These calculated values have been blurred a little, so none is exact.

The table lists the approximate r²SCAN lowest energy found relative to the nearest pair (charge 0, 3.73 Å apart) for a complex of scandium replacing gallium and phosphorus replacing nitrogen in wurtzite gallium(III) nitride as about -0.49 eV.
The approximate HSE06 result for the transition level below conduction band (-3/-5) of Ge on La's site next to interstitial O in hexagonal La2O3 (P-3m1) (remark: the host may rearrange around Ge_La–O_i(-3); some electrons of Ge_La–O_i(-5) may be the host's own; the host may rearrange around Ge_La–O_i(-5)) is 0.59 eV.
The table lists the approximate r²SCAN shift of the band offsets (In0.5Al0.5P less In0.5Ga0.5P) for substitutional Sc on the Al, Ga or In site at the In0.5Al0.5P/In0.5Ga0.5P(001) heterointerface (0.78 x 10^14 cm^-2) as 0.00 eV.
Approximate r2SCAN+rVV10 work of separation for a rhombohedral Ba2NF (0001)/tetragonal Ca4As2O (101) stack: about 1.15 J/m².
For reference, the approximate r²SCAN top of the highest hop in which the guest moves for diffusion of the La_Al-V_Al complex in aluminium oxide (Al2O3) (#167, corundum, -3 charge state) (remark: The lowest form has the vacancy as far from the guest as the definition allows, so they may repel, and be kept together only by the definition) is about 2.76 eV.
Checked the approximate r2SCAN+rVV10 with HSE06 band edges conduction offset (film less substrate) for cubic GeTe (100) covered by cubic MgO (100) and got 4.5 eV.
